A fitted model's guesses for real and hypothetical materials:

Task: estimate the ML-HSE06 + SOC result for an In₀.₁₈₇₅Ga₀.₈₁₂₅As₀.₅₆₂₅P₀.₄₃₇₅/Al₀.₂₅In₀.₇₅P heterostructure, pseudomorphic on GaSb(001) (remark: this method failed a lab check).
Answer: conduction band offset E_c(In₀.₇₅Al₀.₂₅P) − E_c(In₀.₁₈₇₅Ga₀.₈₁₂₅As₀.₅₆₂₅P₀.₄₃₇₅) 0.44 eV

Task: estimate the ML-HSE06 + SOC result for an InAs/Cd₀.₅Mg₀.₅S₀.₃₁₂₅Se₀.₃₁₂₅Te₀.₃₇₅ heterostructure, pseudomorphic on InP(001) (remark: this method failed a lab check).
Answer: conduction band offset E_c(Cd₀.₅Mg₀.₅S₀.₃₁₂₅Se₀.₃₁₂₅Te₀.₃₇₅) − E_c(InAs) 0.81 eV

Task: estimate the ML-HSE06 + SOC result for an In₀.₅₆₂₅Al₀.₄₃₇₅As₀.₄₃₇₅Sb₀.₅₆₂₅/In₀.₁₈₇₅Al₀.₈₁₂₅As₀.₃₁₂₅Sb₀.₆₈₇₅ heterostructure, pseudomorphic on GaSb(110) (remark: this method failed a lab check).
Answer: conduction band offset E_c(In₀.₁₈₇₅Al₀.₈₁₂₅As₀.₃₁₂₅Sb₀.₆₈₇₅) − E_c(In₀.₅₆₂₅Al₀.₄₃₇₅As₀.₄₃₇₅Sb₀.₅₆₂₅) 0.49 eV

Task: estimate the ML-HSE06 + SOC result for a Cd₀.₉₃₇₅Zn₀.₀₆₂₅Te/Mg₀.₅Cd₀.₅Te heterostructure, pseudomorphic on CdTe(001) (remark: this method failed a lab check).
Answer: conduction band offset E_c(Cd₀.₅Mg₀.₅Te) − E_c(Zn₀.₀₆₂₅Cd₀.₉₃₇₅Te) 0.46 eV

Task: estimate the ML-HSE06 + SOC result for an Al₀.₁₂₅Ga₀.₈₇₅As₀.₈₁₂₅P₀.₁₈₇₅/GaSb₀.₆₈₇₅As₀.₃₁₂₅ heterostructure, pseudomorphic on In₀.₁₂₅Ga₀.₈₇₅As(001) (remark: this method failed a lab check).
Answer: conduction band offset E_c(GaAs₀.₃₁₂₅Sb₀.₆₈₇₅) − E_c(Al₀.₁₂₅Ga₀.₈₇₅As₀.₈₁₂₅P₀.₁₈₇₅) 0.10 eV

Q: What does ML-HSE06 + SOC give for an Al₀.₃₁₂₅In₀.₆₈₇₅As/Ga₀.₇₅In₀.₂₅As heterostructure, pseudomorphic on InP(001) (remark: this method failed a lab check)?
A: The conduction band offset E_c(In₀.₂₅Ga₀.₇₅As) − E_c(In₀.₆₈₇₅Al₀.₃₁₂₅As) is -0.21 eV.

Task: estimate the ML-HSE06 + SOC result for an In₀.₄₃₇₅Al₀.₅₆₂₅As₀.₇₅Sb₀.₂₅/In₀.₁₈₇₅Al₀.₈₁₂₅As₀.₈₁₂₅Sb₀.₁₈₇₅ heterostructure, pseudomorphic on In₀.₅Ga₀.₅As(001) (remark: this method failed a lab check).
Answer: conduction band offset E_c(In₀.₁₈₇₅Al₀.₈₁₂₅As₀.₈₁₂₅Sb₀.₁₈₇₅) − E_c(In₀.₄₃₇₅Al₀.₅₆₂₅As₀.₇₅Sb₀.₂₅) 0.20 eV

Q: What does ML-HSE06 + SOC give for a GaAs/Cd₀.₃₁₂₅Mg₀.₆₈₇₅S heterostructure, pseudomorphic on Ge(110) (remark: this method failed a lab check)?
A: The conduction band offset E_c(Mg₀.₆₈₇₅Cd₀.₃₁₂₅S) − E_c(GaAs) is 0.08 eV.

Q: What does ML-HSE06 + SOC give for an In₀.₅₆₂₅Al₀.₂₅Ga₀.₁₈₇₅As/In₀.₁₈₇₅Al₀.₇₅Ga₀.₀₆₂₅As₀.₉₃₇₅Sb₀.₀₆₂₅ heterostructure, pseudomorphic on In₀.₂₅Al₀.₇₅Sb(001) (remark: this method failed a lab check)?
A: The conduction band offset E_c(In₀.₁₈₇₅Al₀.₇₅Ga₀.₀₆₂₅As₀.₉₃₇₅Sb₀.₀₆₂₅) − E_c(In₀.₅₆₂₅Al₀.₂₅Ga₀.₁₈₇₅As) is 0.53 eV.

Task: estimate the ML-HSE06 + SOC result for an AlSb₀.₅As₀.₅/InP heterostructure, pseudomorphic on ZnTe(001) (remark: this method failed a lab check).
Answer: conduction band offset E_c(InP) − E_c(AlAs₀.₅Sb₀.₅) -0.64 eV

Task: estimate the ML-HSE06 + SOC result for In0.5Ga0.5P/AlAs on GaAs(110) (remark: this method failed a lab check).
Answer: conduction band offset E_c(AlAs) − E_c(In₀.₅Ga₀.₅P) -0.06 eV

Task: estimate the ML-HSE06 + SOC result for an In₀.₈₁₂₅Al₀.₁₂₅Ga₀.₀₆₂₅As/GaSb heterostructure, pseudomorphic on InP(001) (remark: this method failed a lab check).
Answer: conduction band offset E_c(GaSb) − E_c(In₀.₈₁₂₅Al₀.₁₂₅Ga₀.₀₆₂₅As) 0.87 eV

Task: estimate the ML-HSE06 + SOC result for Hg0.25Mg0.75S0.375Se0.3125Te0.3125/GaP0.1875Sb0.8125 on GaSb(110) (remark: this method failed a lab check).
Answer: conduction band offset E_c(GaP₀.₁₈₇₅Sb₀.₈₁₂₅) − E_c(Hg₀.₂₅Mg₀.₇₅S₀.₃₇₅Se₀.₃₁₂₅Te₀.₃₁₂₅) 0.01 eV

Task: estimate the ML-HSE06 + SOC result for AlAs/Al0.875Ga0.125As0.6875Sb0.3125 on GaAs0.4375P0.5625(001) (remark: this method failed a lab check).
Answer: conduction band offset E_c(Al₀.₈₇₅Ga₀.₁₂₅As₀.₆₈₇₅Sb₀.₃₁₂₅) − E_c(AlAs) -0.05 eV

Q: What does ML-HSE06 + SOC give for In0.3125Al0.5Ga0.1875N/In0.125Al0.3125Ga0.5625N on Al0.0625Ga0.9375N(0001) (remark: this method failed a lab check)?
A: The conduction band offset E_c(In₀.₁₂₅Al₀.₃₁₂₅Ga₀.₅₆₂₅N) − E_c(In₀.₃₁₂₅Al₀.₅Ga₀.₁₈₇₅N) is 0.35 eV.

Task: estimate the ML-HSE06 + SOC result for a Ga₀.₁₈₇₅In₀.₈₁₂₅P/AlSb₀.₄₃₇₅As₀.₅₆₂₅ heterostructure, pseudomorphic on InP(001) (remark: this method failed a lab check).
Answer: conduction band offset E_c(AlAs₀.₅₆₂₅Sb₀.₄₃₇₅) − E_c(In₀.₈₁₂₅Ga₀.₁₈₇₅P) 0.53 eV